Machine-learning estimates, not calculations

## monoclinic HfO2, complex of Sn replacing a Hf atom and a Co interstitial
ML-predicted HSE06 results
remark: shallow levels aren't counted
E(-2/-3) − E_VBM: 5.38 eV